Properties predicted by machine learning for real and hypothetical materials

At the ML-r2SCAN level, BaTa8InIr5Pd5 in Pm shows a cohesive energy of 6.72 eV/atom.
According to ML-r2SCAN, Ge11H10Cu2I2N2S in P-1 has a r2SCAN gap without the coupling of 1.35 eV.